Approximate values from a learned model for real and hypothetical materials (not first-principles results)

crystal; symmetry; case; theory; remark; result
non-crystalline Si₀.₇₅Al₀.₂Ti₀.₀₅O₁.₅₈N₀.₂₂; -; -; an ML model of a learned potential; -; density (d) 2.42 g/cm^3
YPt₅Si₂; I4/mmm; neutral Si-site vacancy, silicon chemical potential at its upper limit; ML-DFT-r2SCAN; -; E_form 0.69 eV
LaAlO3/NaSbO3 on PbTiO3(001); -; -; an ML model of a dielectric-dependent hybrid+SOC; this method failed a lab check; ΔE_v (LaAlO₃ relative to NaSbO₃) 0.72 eV
NaRaHfSbO₆; P4₂/mmc; -; ML-DFT-HSE06; without LO-TO splitting; ω_max(Γ) 840 cm⁻¹
non-crystalline Te₄₅As₄₀Ge₁₅; -; -; ML-r2SCAN+rVV10; a learned potential made the glass; mass per unit volume 5.21 g/cm^3
non-crystalline SiO₂-La₂O₃-Al₂O₃ (molar ratio 50.7:25.4:23.9); -; -; ML-DFT-r2SCAN; a learned potential made the glass; ΔE_f -3.30 eV atom⁻¹
C4H6CuN6Na2O4; P2/c; (010) surface; ML-DFT-r2SCAN; -; surface formation energy 0.22 J m-2
CdAlBiTe; R3m; at 300 K; ML-DFT-r2SCAN; -; κ_lat without phonon-isotope scattering 6.7 W/mK